A fitted model's guesses for possibly hypothetical materials (not calculations)

Cs$_8$HI$_4$Cl$_3$ (R-3m, no. 166); ML-r2SCAN+rVV10 shifted to the HSE06 gap; α$_{direct}$ at λ = 589 nm 0 per μm
C$_{13}$H$_{12}$F$_3$IRe$_2$ (P-1, no. 2); ML-r2SCAN+rVV10 shifted to the HSE06 gap; α$_{direct}$ at λ = 589 nm 0 per μm
K$_8$SnMo$_6$O$_{24}$ (C2/m, no. 12); ML-r2SCAN shifted to the HSE06 gap; α$_{direct}$ at λ = 589 nm 0 per μm
Ra$_7$AlGa$_3$S$_{13}$ (P2$_1$, no. 4); ML-r2SCAN+rVV10 shifted to the HSE06 gap; α$_{direct}$ at λ = 589 nm 0 per μm
Sr$_3$B$_2$S$_6$ (C2/m, no. 12); ML-r2SCAN shifted to the HSE06 gap; α$_{direct}$ at λ = 589 nm 0 per μm
Tl$_{22}$H$_{28}$F$_6$O$_9$ (R3m, no. 160); ML-r2SCAN+rVV10 shifted to the HSE06 gap; α$_{direct}$ at λ = 589 nm 0 per μm
NaTl2VCl6 (C2/m); ML-r2SCAN+U+rVV10 shifted to the HSE06 gap; α$_{direct}$ at λ = 589 nm 0 per μm
AuNbF$_{10}$ (P-1, no. 2); ML-r2SCAN+rVV10 shifted to the HSE06 gap; α$_{direct}$ at λ = 589 nm 0 per μm